Surrogate-model predictions

compound & theory & remark & work of separation W_sep [J m-2] \\
\hline
Im-3m Fe(110) on R-3m NaYS2(10-14) & ML-r²SCAN+rVV10 & this method failed a lab check: work of separation & 1.4 \\
cubic ZrC (100) with a tetragonal TiAlN₂ (110) [rock salt (100)] overlayer & ML-r²SCAN+rVV10 & - & 1.6 \\